Machine-learning estimates, not calculations

Task: estimate the ML-r2SCAN+rVV10 result for the Pm-3m YMg(110)/Cmcm ScSi(010) interface.
Answer: work of separation 1.8 J/m^2

Q: What does ML-r2SCAN+rVV10 give for a Ba(110)/NbC(110) (rock salt structure) stack (remark: this method has passed no lab check, and failed one on pairs that react)?
A: The work of separation is 2.3 J/m^2.